Machine-learning estimates, not calculations

compound; space group; system; method; remark; result
diamond cubic silicon; -; defect pair of vanadium at an interstitial site and a substitutional Al impurity; estimated hybrid DFT (HSE06); -; E_bind (Al_Si[-] + vanadium_i[+] -> (Al_Si–vanadium_i)[0], energy released on pairing) 0.71 eV
HfO2; Pca21; complex of a Nb_Hf substitution and a H atom at an interstitial site; ML-predicted HSE06; -; binding energy (Fermi level at mid-gap) -0.06 eV
θ-Al2O3; -; complex of the P_Al substitutional defect and C on the O sublattice at nearest-neighbour separation; surrogate HSE06; shallow levels aren't counted; ε(0/-2) referenced to the valence band edge 5.73 eV
monoclinic ZrO2; -; Ga at a site normally held by Zr and substitutional W on the Zr site side by side; surrogate HSE06; -; binding energy when E_F lies at mid-gap 0.74 eV
Ga2O3; C2/m; Pd migration by the interstitial mechanism, β-phase, charge +4; surrogate r2SCAN; -; energy barrier for diffusion (excluding formation) 1.36 eV